Machine-learning estimates for possibly hypothetical materials (not first-principles results).

With ML-r2SCAN with HSE06 band edges, we obtain for a Ge vacancy in chalcopyrite MgGeAs$_{2}$ (remark: further charges may be stable) a (+1/0) charge transition level above the VBM of 0.22 eV.